Machine-learning estimates, not calculations

SiC (#216), diffusion of the Nb_Si-V_Si complex, 3C, doubly negative; ML-predicted DFT (r2SCAN); migration barrier 3.8 eV
ZrSiO4 (I41/amd), In migration by the interstitial mechanism, zircon-type, charge +3; ML-DFT (r2SCAN); migration barrier 0.36 eV